The following values are all machine-learning estimates of the named functional's results, rather than calculations or measurements. Some random noise has been added.

As for the Cl interstitial in the interfacial region of Nb (bcc)/Ge(111) (remark: an idealized interface), the dopant segregation energy (best interface site relative to the semiconductor interior, negative if the interface is preferred) with ML-predicted r2SCAN comes out at about -3.2 eV.
As for an extra Ti atom between lattice sites placed at the LaGe-on-Si(111) interface (remark: an idealized interface), the segregation energy per dopant atom with ML-predicted r2SCAN comes out at -0.8 eV.
Note that the ML-predicted r2SCAN segregation energy (best interface site versus semiconductor bulk, negative values favour pile-up) for interstitial B located at the Ge(110)/Yb boundary (remark: an idealized interface) is about -3.3 eV.
With exchange and correlation described by ML-predicted r2SCAN, the interfacial segregation energy (energy at the preferred interface site, taking the semiconductor interior as zero) for a single H interstitial sitting between the Ta2AlC film and the Si(001) surface (remark: an idealized interface) is about -1.62 eV.
The interface segregation energy (lowest-energy interface site minus semiconductor bulk site) obtained with ML-predicted r2SCAN for the La2Ni3 (relaxed from COD 1540869)/Si(110) interface with interstitial C (remark: an idealized interface) is -2.9 eV.
In ML-predicted r2SCAN, the dopant segregation energy (best interface site relative to the semiconductor interior, negative if the interface is preferred) associated with interstitial C where RuO2 meets Si(001) (remark: an idealized interface) is -4.45 eV.
As for Os on Si(001) with the Ta interstitial at the interface (remark: an idealized interface), the segregation energy per atom (most stable interface position minus a position inside the semiconductor) with ML-predicted r2SCAN comes out at -2.7 eV.
